crystal; space group; system; method; remark; result
Fe₂Cu₃Bi₂SbRhS₆; #36; neutral S vacancy, S-rich; ML-DFT-r2SCAN; -; formation enthalpy 2.25 eV
O₈AlC₄; #194; -; ML-DFT-PBEsol; -; bulk resistivity at room temperature 52 μΩ cm
Sn₂HfSe₆(0001) slab; #162; -; ML-DFT-r2SCAN; -; valence band maximum below the vacuum level 6.27 eV
Re₃HSe₄(221) slab; #2; -; ML-r²SCAN+rVV10; -; valence band maximum below the vacuum level 5.49 eV
Sr2Mn3Ga3W2O18; C2/m; -; ML-DFT-HSE06; -; ε∞ 4.60
YPt₃/GaN(101̄0); -; -; ML-r²SCAN with HSE06 band edges; this method failed a lab check; electron barrier height 1.18 eV
1L antimonene in contact with Ni(100); -; -; ML-r²SCAN+rVV10 with HSE06 band edges; this method failed a lab check; electron barrier height 0.94 eV
TlLa₃N; #221; neutral N vacancy, N-rich; ML-DFT-r2SCAN; -; formation enthalpy 4.02 eV